Estimates for ideal, clean interfaces

- pentamolybdenum trisilicide (101) grown on tantalum(110): surrogate r²SCAN+rVV10 work of separation W_sep 4.72 J m-2